{"compound": "orthorhombic LaGaO3 (100) on a cubic La2Hf2O7 (110) substrate", "method": "ML-r²SCAN+rVV10 with HSE06 band edges", "valence band step from La2Hf2O7 to LaGaO3 [eV]": -0.47}